Output of a DFT surrogate for materials that may not exist:

[ML-r2SCAN+rVV10] Au (110)/GaSe monolayer contact: unrelaxed interfacial cleavage energy = 0.6 J/m^2
[ML-r2SCAN+rVV10] monolayer BiOBr on PdBi2: unrelaxed interfacial cleavage energy = 0.3 J/m^2